Estimates from a network trained on simulations for real and hypothetical materials (not calculations)

When rhombohedral TlHoS2 (thallium holmium sulfide) (R-3m) (temperature: 300 K) is calculated with ML-r2SCAN+rVV10, the phononic thermal diffusivity is 1.38 mm²/s. When AsP5 (Cm) (at 300 K) is calculated with ML-r2SCAN+rVV10, the phononic thermal diffusivity is 13.1 mm²/s. When orthorhombic Ba6Hf3ReTc2N15 (C2221) (temperature: 300 K) is calculated with ML-r²SCAN, the phononic thermal diffusivity is 1.01 mm²/s. When monoclinic YDyO2Te (P21/m) (temperature: 300 K) is calculated with ML-r²SCAN, the phononic thermal diffusivity is 3.32 mm²/s. We ran ML-r2SCAN+U on monoclinic Co(NO3)F (P21/c) (temperature: 300 K) and found that its phononic thermal diffusivity is 1.06 mm²/s. We ran ML-r²SCAN on monoclinic Cu3(MoO3)2(OH)2 (P21/c) (temperature: 300 K) and found that its phononic thermal diffusivity is 1.10 mm²/s. We ran ML-r2SCAN+rVV10 on triclinic Sr3Ga2P4 (strontium gallium phosphide) (P1) (temperature: 300 K) and found that its phononic thermal diffusivity is 1.53 mm²/s. When MnGeTeO6 (P-31c) (at 300 K) is calculated with ML-r2SCAN+U, the phononic thermal diffusivity is 4.0 mm²/s. When orthorhombic Rb2PdSe2 (rubidium palladium selenide) (Immm) (temperature: 300 K) is calculated with ML-r²SCAN, the phononic thermal diffusivity is 1.73 mm²/s. When Mn2In2O7 (Fd-3m) (at 300 K) is calculated with ML-r²SCAN, the phononic thermal diffusivity is 1.12 mm²/s. We ran ML-r2SCAN+U on monoclinic CsCrMo2O8 (cesium chromium molybdenum oxide) (P2/c) (temperature: 300 K) and found that its phononic thermal diffusivity is 1.06 mm²/s. We ran ML-r²SCAN on orthorhombic Li5BiO (lithium bismuth oxide) (Pna21) (temperature: 300 K) and found that its phononic thermal diffusivity is 0.81 mm²/s. When Cu2BeGeS4 (I-4) (at 300 K) is calculated with ML-r²SCAN, the phononic thermal diffusivity is 4.2 mm²/s. We ran ML-r²SCAN on La2ZrO5 (Fddd) (at 300 K) and found that its phononic thermal diffusivity is 1.85 mm²/s. When tetragonal NiSb2S6 (P42/mnm) (temperature: 300 K) is calculated with ML-r2SCAN+U, the phononic thermal diffusivity is 5.0 mm²/s. We ran ML-r2SCAN+rVV10 on rhombohedral SrCaY4S8 (strontium calcium yttrium sulfide) (R3m) (temperature: 300 K) and found that its phononic thermal diffusivity is 2.81 mm²/s.